None of the values below was calculated or measured; each is a machine-learned estimate of what the named method would yield. Some random noise has been added.

Estimated DFT-HSE06 puts the binding energy (neutral pair from neutral constituents, positive means attraction) for C replacing O neighboring vanadium at an interstitial site in monoclinic zirconia (P2₁/c, #14) at 5.0 eV.
For W(110)/Nb₂C(0001) (anti-CdI2 structure) with F at an areal density of 7.1 nm^-2 between film and substrate (remark: this method has passed no lab check, and failed one on pairs that react), estimated r2SCAN+rVV10 gives the interfacial work of separation (both surfaces relaxed, impurity retained by the one that binds it more strongly) as 1.5 J/m².
Estimated DFT-HSE06 puts the pair binding energy (neutral pair from neutral constituents, positive means attraction) for interstitial Pd next to interstitial W (Pd_i–W_i) in diamond cubic Si (Fd-3m, no. 227) at 0.9 eV.
Question: For a pair made of a vanadium interstitial and a Ta interstitial in 2H-tungsten disulfide, what is the pairing energy (positive means attraction) for neutral pair from neutral constituents in estimated DFT-HSE06? Answer: 0.5 eV.
[estimated DFT-r2SCAN] The best-site segregation energy (interface minus semiconductor interior) for the ScGe (CrB type)/SiGe(100) heterointerface hosting an extra Cl atom between lattice sites (remark: an idealized interface) is -2.0 eV.
[estimated DFT-HSE06] The binding energy (positive if they attract) (between neutral defects) for the (v(Si)–Mn(i)) defect complex in Si-I is about 3.41 eV.
Method: estimated DFT-r2SCAN; property: interface segregation energy; structure: an interstitial Ru atom where Ta (bcc) meets Si(110) (remark: an idealized interface); value: about -3.4 eV.
We report the estimated DFT-r2SCAN dopant segregation energy (best interface site relative to the semiconductor interior, negative if the interface is preferred) for Na at an interstitial site at the boundary between Si(110) and a film of Pt₂Si (remark: an idealized interface) as about -0.98 eV.
With the estimated DFT-HSE06 functional, the binding energy for the Bi_W substitutional defect and an extra Sc atom on the monolayer in adjacent positions in the 1L WS₂ lattice (remark: all defects neutral) works out to about 2.67 eV.
Using estimated DFT-r2SCAN, we find that the work of adhesion (energy per area to part the interface into relaxed surfaces, leaving the impurity where the energy is lower) for Zn(0001)/SiO₂(100) (rutile structure) with C at a coverage of 0.60 ML between film and substrate (remark: not checked against measurements) is about 0.1 J/m².
Estimated DFT-r2SCAN relaxed film-substrate work of separation for the Be(0001)-on-MgF₂(101) (rutile structure) interface carrying Zr at a coverage of 0.46 ML (remark: not checked against measurements): 1.03 J/m².
The pair binding energy (isolated defects minus complex) for neutral defects for the Bi-Mn pair (Bi_O–Mn_i) in ZnO, according to estimated DFT-HSE06, is 2.0 eV.
Using estimated DFT-HSE06, we find that the E_bind (> 0 is attractive) for neutral pair from neutral constituents for interstitial Ta next to interstitial Zn in Cu2O (Pn-3m) is 1.25 eV.
The short answer is that the estimated DFT-r2SCAN solute segregation energy (energy with the dopant at its preferred interface site less that with it in the semiconductor) for Al at an interstitial site sitting between the Hf₅Si₃ film and the Ge(110) surface (remark: an idealized interface) is -2.8 eV.
Here the trapping energy (energy released when the neutral cluster binds one more neutral interstitial) for an extra Li atom between lattice sites trapped by a vacancy with one Te on neighbouring lattice sites in diamond cubic Si (Fd-3m) is given by estimated DFT-HSE06 as 1.2 eV.
We report the estimated r2SCAN+rVV10 relaxed work of separation for Ni(111)/WO₃(010) (monoclinic tungsten trioxide structure) with F impurities at 8.1e14 cm⁻² between film and substrate (remark: this method failed a lab check: a work of adhesion's change between two substrates) as 1.03 J/m².
